a TiS2 contact to ML PtS2 was studied in ML-r2SCAN+rVV10, where its energy per unit area to separate the interface into unrelaxed slabs equals 0.26 J/m2.

a TaN(100) contact to ML ZrS3 was studied in ML-r2SCAN+rVV10, where its energy per unit area to separate the interface into unrelaxed slabs equals 3.92 J/m2.

monolayer GaTe on ZrSiTe was studied in ML-r2SCAN+rVV10, where its energy per unit area to separate the interface into unrelaxed slabs equals 0.24 J/m2.

an As(01-12) contact to ML α-In2Se3 (tetrahedral In down) was studied in ML-r2SCAN+rVV10, where its energy per unit area to separate the interface into unrelaxed slabs equals 0.28 J/m2.

monolayer InSe on Zn(0001) was studied in ML-r2SCAN+rVV10, where its energy per unit area to separate the interface into unrelaxed slabs equals 0.35 J/m2.

Within ML-r2SCAN+rVV10, monolayer HfSe2 on In(101) is found to have an energy per unit area to separate the interface into unrelaxed slabs of 0.48 J/m2.

Within ML-r2SCAN+rVV10, a TaS2 contact to ML h-BN is found to have an energy per unit area to separate the interface into unrelaxed slabs of 0.28 J/m2.

Within ML-r2SCAN+rVV10, a Rh(111) contact to ML ZrNCl is found to have an energy per unit area to separate the interface into unrelaxed slabs of 0.45 J/m2.

Within ML-r2SCAN+rVV10, a graphite contact to ML BiOBr is found to have an energy per unit area to separate the interface into unrelaxed slabs of 0.26 J/m2.

a Re(0001) contact to ML PdS2 was studied in ML-r2SCAN+rVV10, where its energy per unit area to separate the interface into unrelaxed slabs equals 3.47 J/m2.

a Mo(111) contact to ML WSSe (S side down) was studied in ML-r2SCAN+rVV10, where its energy per unit area to separate the interface into unrelaxed slabs equals 1.84 J/m2.

Within ML-r2SCAN+rVV10, monolayer MoSSe (Se side down) on VSe2 is found to have an energy per unit area to separate the interface into unrelaxed slabs of 0.32 J/m2.

Within ML-r2SCAN+rVV10, a TiTe2 contact to ML PdS2 is found to have an energy per unit area to separate the interface into unrelaxed slabs of 0.27 J/m2.

Within ML-r2SCAN+rVV10, a Mo(110) contact to ML PdS2 is found to have an energy per unit area to separate the interface into unrelaxed slabs of 4.59 J/m2.

an Ag(100) contact to ML ZrSe3 was studied in ML-r2SCAN+rVV10, where its energy per unit area to separate the interface into unrelaxed slabs equals 1.18 J/m2.

an Au(110) contact to ML WSSe (S side down) was studied in ML-r2SCAN+rVV10, where its energy per unit area to separate the interface into unrelaxed slabs equals 0.76 J/m2.

Within ML-r2SCAN+rVV10, a VN(100) contact to ML MoS2 is found to have an energy per unit area to separate the interface into unrelaxed slabs of 0.68 J/m2.

Within ML-r2SCAN+rVV10, a Pb(100) contact to ML antimonene is found to have an energy per unit area to separate the interface into unrelaxed slabs of 0.38 J/m2.

a Pb(100) contact to ML Sb2Te3 was studied in ML-r2SCAN+rVV10, where its energy per unit area to separate the interface into unrelaxed slabs equals 0.40 J/m2.

a PtTe contact to ML MoTe2 was studied in ML-r2SCAN+rVV10, where its energy per unit area to separate the interface into unrelaxed slabs equals 0.35 J/m2.

a NiSi2(111) contact to ML GaSe was studied in ML-r2SCAN+rVV10, where its energy per unit area to separate the interface into unrelaxed slabs equals 0.32 J/m2.

a Re(0001) contact to ML phosphorene was studied in ML-r2SCAN+rVV10, where its energy per unit area to separate the interface into unrelaxed slabs equals 3.81 J/m2.

Within ML-r2SCAN+rVV10, an Al(111) contact to ML MoSSe (Se side down) is found to have an energy per unit area to separate the interface into unrelaxed slabs of 0.41 J/m2.

a Rh(110) contact to ML GaTe was studied in ML-r2SCAN+rVV10, where its energy per unit area to separate the interface into unrelaxed slabs equals 1.67 J/m2.